{"formula": "C₅H₉AlBi₂O₈", "sg": "C222₁, No. 20", "xc": "ML-r2SCAN+rVV10", "hole mass [m_e]": 2.83}
{"formula": "CaSb₂Se₂S₂", "sg": "Cmcm, No. 63", "xc": "ML-r2SCAN+rVV10", "hole mass [m_e]": 0.312}